Formula; Space group; Functional; Resistivity at 300 K [μΩ cm]
Sc4ZrAl2; R-3m, no. 166; ML-r2SCAN; 98